Task: estimate the ML-r2SCAN+rVV10 on a learned potential's paths result for germanium vacancy hopping in As2 Ge1 Se4 (R-3m) (ion charge: 2, path: the easiest).
Answer: diffusion barrier 1.37 eV

Task: estimate the ML-r2SCAN+D4 result for titanium(IV) telluride (TiTe2) (R-3m).
Answer: G-modulus 14.0 GPa

Q: What does ML-RPBE give for a (110)-oriented Ga1 Sc3 surface (P4_2/n)?
A: The RPBE-calculated hydrogen adsorption energy ΔE_H* is -0.93 eV.

Task: estimate the ML-r2SCAN+rVV10 with HSE06 band edges result for the ML GeS/As (01-12) interface (remark: this method failed a lab check).
Answer: Schottky barrier height for electrons 1.30 eV

Task: estimate the ML-r2SCAN meta-GGA result for Cs2TiSiTe3O14 (R-3m).
Answer: effective mass of holes 2.72 m_e

Q: What does ML-r2SCAN meta-GGA give for Al1 Cu3 Y4 (I4/mmm)?
A: The ωp is 3.60 eV.

Task: estimate the ML-HSE06 hybrid DFT result for Ca6SbAs3 (Cmc21).
Answer: estimated bandgap 1.50 eV

Task: estimate the ML-r2SCAN+rVV10 result for a-Si46As11Se43 (at.%) (remark: a learned potential made the glass).
Answer: dens. 3.36 g/cm3

Task: estimate the ML model of a learned potential result for a-Ge13As23Te49Se15 (at.%).
Answer: dens. 5.03 g/cm3

Q: What does ML-r2SCAN meta-GGA give for BaNb2O3(SbO4)2 (R-3c) (remark: without LO-TO splitting)?
A: The highest phonon wavenumber at q = 0 (without LO–TO splitting) is 899 1/cm.

Q: What does ML-r2SCAN+rVV10 give for a-SnO2–In2O3–WO3 (83.1 mol% SnO2, 9.3 mol% In2O3, 7.7 mol% WO3) (remark: a learned potential made the glass)?
A: The elastic modulus (E) is 119 GPa.

Task: estimate the ML-r2SCAN+rVV10 with HSE06 band edges result for the cubic NaBr (110)/cubic SrS (100) heterojunction.
Answer: valence-band offset (NaBr minus SrS) -1.39 eV